At the ML-HSE06+SOC level, the Si0.8125Ge0.0625Sn0.125/Si1−xGex (x = 0.6875) heterojunction, (001) orientation, at the in-plane lattice constant of Si0.875Ge0.125 (remark: this method failed a lab check) shows a valence band offset Ev(Si0.8125Ge0.0625Sn0.125) − Ev(Si0.3125Ge0.6875) of -0.17 eV.